However they are worded, all statements below give machine-learned estimates of the named method's results, not calculations or measurements. Some random noise has been added.

ML-HSE06 | a complex of a single N atom replacing As and Sc substituting for Al at nearest-neighbour separation in zinc-blende AlAs | pair binding energy (energy of the isolated neutral defects minus that of the neutral pair) | about 1.03 eV
Next is the first-neighbour pair formed by a single C interstitial and a single F interstitial in Hf0.5Zr0.5O2 in hafnia's polar orthorhombic form, with Hf and Zr in alternate (001) planes, where ML-HSE06 puts the neutral binding energy (referenced to the two isolated neutral defects, positive if pairing is favoured) at about 2.13 eV.
At the ML-HSE06 level, the defect-defect binding energy for Zn on the In sublattice immediately neighbouring the Ag_i defect in InP (F-43m) (remark: all defects neutral) is 1.3 eV.
The value we adopt for the ML-HSE06 binding energy (separated minus paired, all defects neutral) of one Fe atom in place of a host In atom and substitutional Mo on the In site side by side in In2O3 (Ia-3) is 0.0 eV.
With exchange and correlation described by ML-HSE06, the neutral binding energy (referenced to the two isolated neutral defects, positive if pairing is favoured) for rutile TiO2 containing the H_i defect and substitutional Cl on the O site as nearest neighbours is about 0.1 eV.
